Estimates, from a fitted model

Columns: ML-estimated formation energy [eV/atom]; ML-estimated volume modulus [GPa]; ML-estimated mean atomic volume [Å³]
P-3m1 Sm2TeSe2 | -2.00 51 29.8
SrAg2O2 | -1.33 77 16.56
MoLu6S12 | -1.89 70 21.6
Pb0.97Sr0.03S0.283Nb0.567Ti0.15O3 | -2.11 70 14.71
KGa6 | -0.14 45 22.3
Fe2TaAl | -0.37 210 12.90
BCl4Na | -1.49 11 24.5
CdC2 | 0.65 77 14.55
Y0.25La0.75P7 | -0.52 50 20.4
RuNb2 | -0.24 230 16.29
Mn4S (No. 114) | -0.34 100 13.45
ScLu3 | -0.12 49 28.2
WF2 | -1.89 80 13.65
AlLi9Se6 | -1.39 36 19.08
CdTeS4 | -0.25 26 24.5
Rb3N11 | 0.05 16 18.39